compound & method & remark & density [g cm⁻³] \\
\hline
melt-quenched amorphous 47.1Ta$_{2}$O$_{5}$–52.9SrO (mol%) & ML-r2SCAN+rVV10 & a learned potential made the glass & 6.77 \\
melt-quenched amorphous 75.6TiO$_{2}$–16.3Nb$_{2}$O$_{5}$–8.1ZnO (mol%) & ML-r2SCAN+rVV10 & a learned potential made the glass & 4.25 \\
a-Fe$_{53}$B$_{30}$Ta$_{17}$ & ML-r²SCAN & a learned potential made the glass & 9.76 \\
melt-quenched amorphous Si$_{0.57}$Mg$_{0.37}$B$_{0.06}$O$_{0.851}$N$_{0.5}$ & ML-r2SCAN+rVV10 & a learned potential made the glass & 2.79 \\
melt-quenched amorphous 86.4CaO-13.6Bi$_{2}$O$_{3}$ (mol%) & ML-r2SCAN+rVV10 & a learned potential made the glass & 4.70 \\
melt-quenched amorphous 54WO$_{3}$–46SnO$_{2}$ (mol%) & ML-r2SCAN+rVV10 & a learned potential made the glass & 6.07 \\
melt-quenched amorphous 69.3BaO–24.2Ta$_{2}$O$_{5}$–6.5Al$_{2}$O$_{3}$ (mol%) & ML-r2SCAN+rVV10 & a learned potential made the glass & 6.14 \\
amorphous Al82Nb10W8 oxide & ML-r2SCAN+rVV10 & a learned potential made the glass & 3.91 \\
melt-quenched amorphous 65.3Al$_{2}$O$_{3}$-34.7GeO$_{2}$ (mol%) & ML-r2SCAN+rVV10 & a learned potential made the glass & 3.60 \\
melt-quenched amorphous 67Ta$_{2}$O$_{5}$–33Ga$_{2}$O$_{3}$ (mol%) & ML-r2SCAN+rVV10 & a learned potential made the glass & 6.82 \\
melt-quenched amorphous Hf$_{0.34}$Si$_{0.33}$B$_{0.33}$O$_{1.267}$N$_{0.379}$ & ML-r2SCAN+rVV10 & a learned potential made the glass & 4.99 \\
amorphous W74La26 oxide & ML-r2SCAN+rVV10 & a learned potential made the glass & 5.88 \\
a-Co$_{62}$Nb$_{18}$Si$_{20}$ & ML-r²SCAN & a learned potential made the glass & 8.07 \\
a-Ni$_{65}$Fe$_{17}$B$_{18}$ & ML-r²SCAN & a learned potential made the glass & 8.24 \\
a-Ti$_{47}$Zr$_{44}$Si$_{9}$ & ML-r²SCAN & a learned potential made the glass & 5.52 \\
melt-quenched amorphous B$_{0.56}$Te$_{0.23}$Mg$_{0.21}$O$_{0.604}$N$_{0.604}$ & ML-r2SCAN+rVV10 & a learned potential made the glass & 3.37 \\